Learned estimates of DFT results for real and hypothetical materials (not calculations)

When monoclinic BaMg2Sc2S3O4 (C2) is calculated with ML-r²SCAN, the ⟨ωph⟩ is 294 cm^-1.

We ran ML-r²SCAN on orthorhombic HgCu3O4 (Pmn2_1) and found that its ⟨ωph⟩ is 296 cm^-1.

We ran ML-r2SCAN+rVV10 on monoclinic Ni2CdSnTe3S (Cm) and found that its ⟨ωph⟩ is 138 cm^-1.

When cubic TiAuGa (F-43m) is calculated with ML-r²SCAN, the ⟨ωph⟩ is 170 cm^-1.

When CaMg2P2O6 (P-1) is calculated with ML-r²SCAN, the ⟨ωph⟩ is 423 cm^-1.

When V9CuSnIrS7 (Amm2) is calculated with ML-r²SCAN, the ⟨ωph⟩ is 237 cm^-1.

We ran ML-r²SCAN on tetragonal LaCd (P4/mnc) and found that its ⟨ωph⟩ is 76 cm^-1.

When monoclinic Li2GaFe3Cl4O5 (C2/m) is calculated with ML-r2SCAN+U, the ⟨ωph⟩ is 293 cm^-1.

When hexagonal Ti2In2CuRu4 (P6_3/mmc) is calculated with ML-r²SCAN, the ⟨ωph⟩ is 166 cm^-1.

We ran ML-r2SCAN+U on monoclinic lanthanum scandate (LaScO3) (C2/c) and found that its ⟨ωph⟩ is 312 cm^-1.

When triclinic Tl16Hg7WTe16 (P1) is calculated with ML-r²SCAN, the ⟨ωph⟩ is 68 cm^-1.

When hexagonal Cs3OsN3 (P6_3/m) is calculated with ML-r2SCAN+rVV10, the ⟨ωph⟩ is 232 cm^-1.